We used a machine-learned model to estimate what the named method would give for every value below; these are not calculations or measurements. Some random noise has been added.

For the complex formed when an extra Cl atom between lattice sites joins a dopant-vacancy complex of composition S3V in Si (remark: all defects neutral), the ML-estimated DFT-HSE06 interstitial-to-cluster binding energy is 4.5 eV.
ML-estimated DFT-HSE06 | the Pt interstitial trapped by a cluster of three S substituted next to a vacancy in germanium | sequential binding energy (energy with which the preformed neutral cluster holds one further neutral interstitial) | 2.2 eV
Using ML-estimated DFT-HSE06, we find that the binding energy (positive if they attract) (between neutral defects) for Al at an interstitial site paired with a substitutional Ca atom in diamond-cubic Ge (No. 227) is 2.6 eV.
The ML-estimated DFT-HSE06 binding energy of the complex (energy released on pairing) for neutral defects for F on Si's site next to S on Si's site in diamond cubic Si (Fd-3m) is 2.7 eV.
The ML-estimated DFT-HSE06 prediction for the pair binding energy (neutral defects, positive means attraction) of Ni on Ge's site next to interstitial Au in diamond-cubic Ge (Fd-3m) is 0.82 eV.
We report the ML-estimated DFT-HSE06 binding energy E_b (positive = bound) for neutral pair from neutral constituents for a Ru_i-Y_Ge pair in zinc-blende Si0.5Ge0.5 (F-43m, #216, ordered alloy structure) as 2.43 eV.
Q: What is the ML-estimated DFT-HSE06 E_bind (energy released on pairing) for neutral pair from neutral constituents for the Pt–B complex (Pt_i–B_i) in zinc blende Si0.5Ge0.5 (long-range-ordered alloy)? A: 1.5 eV.
System: the Al–Ca complex (Al$_\text{Si}$–Ca$_\text{Ge}$) in zinc blende Si$_{0.5}$Ge$_{0.5}$ (F-43m, no. 216, an ordered alloy); functional: ML-estimated DFT-HSE06; binding energy of the complex for neutral defects (positive if bound): about 1.1 eV.
In ML-estimated DFT-HSE06, the stepwise interstitial binding energy associated with a single C interstitial attached to a vacant site bordered by one Mg in substitutional positions in germanium (Ge) (remark: all defects neutral) is 4.04 eV.
With exchange and correlation described by ML-estimated DFT-HSE06, the stepwise interstitial binding energy for the complex formed when one Ag atom in an interstitial position joins the dopant-decorated vacancy Ge4V in silicon-I (remark: all defects neutral) is 4.2 eV.
The attachment energy (one extra neutral interstitial joining a neutral cluster, positive if bound) for the Fe_i defect added to a monovacancy with four Ga substituted in its first shell in diamond-cubic Ge (Fd-3m), according to ML-estimated DFT-HSE06, is 2.1 eV.
With the ML-estimated DFT-HSE06 functional, the trap binding energy (last interstitial only, all species neutral, positive if trapped) for an extra Fe atom between lattice sites trapped by a vacancy decorated with three In on adjacent substitutional sites in Si works out to 2.1 eV.
We report the ML-estimated DFT-HSE06 binding energy of the added interstitial for interstitial W bound to the CV cluster in silicon-I (remark: all defects neutral) as about 4.14 eV.
For a system consisting of Co_i–Y_Ge in diamond-cubic Ge (No. 227), the ML-estimated DFT-HSE06 pair binding energy (neutral pair from neutral constituents, positive means attraction) is 2.1 eV.
For reference, the ML-estimated DFT-HSE06 association energy for neutral defects (isolated defects minus complex) for a complex of a lithium substitutional on germanium and an oxygen substitutional on germanium (Li_Ge–O_Ge) in zinc-blende Si0.5Ge0.5 (F-43m, ordered alloy) is 2.5 eV.
Estimated pairing energy for neutral pair from neutral constituents (positive if bound) for the (Mg(Si) + Naᵢ) complex in diamond cubic Si (Fd3̄m) (ML-estimated DFT-HSE06): 1.84 eV.
